Estimates, from a fitted model

Table. ML-estimated shear modulus [gigapascals].
BaTbFe2PO8 is 47.1
In0.05Pt0.95 is 62
RhAsPt is 62
Na0.7Li1.3GeN6H12 is 15.5
Rb4SrSn2O7 is 28.1
BaSm2Fe2O7 (I4/mmm, no. 139) is 72
iron germanium sulfide (Fd-3m, no. 227) is 35.5
ErP2 is 57